ML estimates for known or invented materials (not first-principles results)

MgBrF [P4/nmm] by ML-DFT-r2SCAN (remark: without LO-TO splitting) -> highest zone-center phonon 443 cm-1
Rh3Sb [Pm-3m] by ML-DFT-r2SCAN (remark: without LO-TO splitting) -> highest zone-center phonon 207 cm-1
NaNbO2F2 [P21/c] by ML-DFT-r2SCAN (remark: without LO-TO splitting) -> highest zone-center phonon 910 cm-1
Pb3O2(O2) [P4/nmm] by ML-DFT-r2SCAN (remark: without LO-TO splitting) -> highest zone-center phonon 573 cm-1
Ir2Al2Sb2O9 [Pbam] by ML-DFT-r2SCAN (remark: without LO-TO splitting) -> highest zone-center phonon 864 cm-1
Bi2BaO4 [Fddd] by ML-B3LYP (remark: without LO-TO splitting) -> highest zone-center phonon 618 cm-1
Al6Ag3BiTe4Se8 [C2/c] by ML-DFT-r2SCAN (remark: without LO-TO splitting) -> highest zone-center phonon 407 cm-1
Sr11Si4O19 [I-4m2] by ML-DFT-r2SCAN (remark: without LO-TO splitting) -> highest zone-center phonon 962 cm-1
FeAlF5 [Immm] by ML-r2SCAN+U (remark: without LO-TO splitting) -> highest zone-center phonon 692 cm-1
Ra3(AsO4)2 [P-3] by ML-DFT-r2SCAN (remark: without LO-TO splitting) -> highest zone-center phonon 858 cm-1
C2H10As2Se2O4 [C2/c] by ML-r2SCAN+rVV10 (remark: without LO-TO splitting) -> highest zone-center phonon 3333 cm-1
SmBi2ZrNbO9 [P21] by ML-HSEsol (remark: without LO-TO splitting) -> highest zone-center phonon 848 cm-1
Pr4SeSO4 [R3] by ML-DFT-r2SCAN (remark: without LO-TO splitting) -> highest zone-center phonon 477 cm-1
K2Cu2HfTe4 [P42/mcm] by ML-DFT-r2SCAN (remark: without LO-TO splitting) -> highest zone-center phonon 214 cm-1
MnAsS3 [C2/m] by ML-PBEsol+U (remark: without LO-TO splitting) -> highest zone-center phonon 384 cm-1
D019 MoIr3 by ML-DFT-r2SCAN (remark: without LO-TO splitting) -> highest zone-center phonon 214 cm-1
AsPO2F6 [P-1] by ML-r2SCAN+rVV10 (remark: without LO-TO splitting) -> highest zone-center phonon 1132 cm-1
Hf9Ni5P10 [I41md] by ML-DFT-r2SCAN (remark: without LO-TO splitting) -> highest zone-center phonon 411 cm-1
K2NiSi2O5(CO3) [Cmmm] by ML-DFT-r2SCAN (remark: without LO-TO splitting) -> highest zone-center phonon 1607 cm-1
Li2AlO(CoO3) [P21/c] by ML-DFT-r2SCAN (remark: without LO-TO splitting) -> highest zone-center phonon 738 cm-1
Ag2ZnGeTe2S2 [P-1] by ML-DFT-r2SCAN (remark: without LO-TO splitting) -> highest zone-center phonon 351 cm-1
Ag2BeS5 [Pnma] by ML-r2SCAN+rVV10 (remark: without LO-TO splitting) -> highest zone-center phonon 661 cm-1
YSi8O [R-3m] by ML-DFT-r2SCAN (remark: without LO-TO splitting) -> highest zone-center phonon 597 cm-1
Co2ScBiO6 [R3] by ML-r2SCAN+U (remark: without LO-TO splitting) -> highest zone-center phonon 658 cm-1